ML-DFT (r2SCAN) predicts that SmTa₄₉Cu₂Si₁₅Sn₂ [P2/m] has a states at the Fermi level of 0.65 per eV per atom.
ML-DFT (r2SCAN) gives Fe₃Co₃Pd₂ [Immm] a states at the Fermi level of 0.47 per eV per atom.
ML-DFT (r2SCAN) predicts that LaCoNiP₂ [I4̄m2] has a states at the Fermi level of 0.47 per eV per atom.
ML-r2SCAN+rVV10 gives Ba₆SnN₂ [C2/c] a states at the Fermi level of 0.21 per eV per atom.